Neural-network predictions for real and hypothetical materials (not simulated directly)

germanium-arsenic-selenium-sulfur glass (16 at.% Ge, 64 at.% As, 18 at.% Se and 2 at.% S) / ML-r2SCAN+rVV10 (remark: a learned potential made the glass) / Young's modulus: 28.8 GPa
amorphous C20Si44H36 at 1.773 g/cm³ / ML-r2SCAN+rVV10 (remark: a learned potential made the glass) / Young's modulus: 57 GPa
amorphous Si73Ti17Mg10 oxide / ML-r2SCAN+rVV10 (remark: a learned potential made the glass) / Young's modulus: 69 GPa
(Al0.54Bi0.46)2O3 glass / ML-r2SCAN+rVV10 (remark: a learned potential made the glass) / Young's modulus: 78 GPa
amorphous Ge38S42Se20 / ML-r2SCAN+rVV10 (remark: a learned potential made the glass) / Young's modulus: 21.6 GPa
amorphous Hf51Al39Si10 oxide / ML-r2SCAN+rVV10 (remark: a learned potential made the glass) / Young's modulus: 144 GPa
HZO glass (Zr:Hf = 84:16) / ML-r2SCAN+rVV10 (remark: a learned potential made the glass) / Young's modulus: 142 GPa
Hf20.9Zr17.8O29.4N31.9 glass / ML-r2SCAN+rVV10 (remark: a learned potential made the glass) / Young's modulus: 158 GPa